Machine-learning estimates, not calculations

Q: What does surrogate r2SCAN+rVV10 give for Pm-3m TbHg(110) on I41/amd TiO2(101) (remark: this method failed a lab check: work of separation)?
A: The W_sep is 2.34 J/m².

Task: estimate the surrogate r2SCAN+rVV10 result for the tetragonal Pd4Se (001)/body-centered cubic W (111) interface.
Answer: W_sep 5.09 J/m²